Approximate values: calculated results with some random noise added.

Next is a Σ13(134) grain boundary in Cu with S in hole 1, where approximate r2SCAN meta-GGA puts the GB segregation energy E_seg per defect at -1.16 eV.
Note on a Σ27(115) grain boundary in Co with Si for its tight atom: GB segregation energy E_seg per defect with approximate r2SCAN (Ansatz, mesh ang: 45) is -0.2 eV.
What does approximate r2SCAN (Ansatz, relaxing) give for the GB segregation energy E_seg per defect of a Σ19(116) grain boundary in tungsten decorated with boron interstitials at sites 1 and 2? about -3.9 eV.
In approximate LDA (Quantum ESPRESSO, on a learned potential's structure), the GB segregation energy E_seg per defect associated with the O-doped Σ3(112) Mo grain boundary (2-fold supercell, one O in interstice 2, one substituting for Mo at the compact site) is about -1.88 eV.
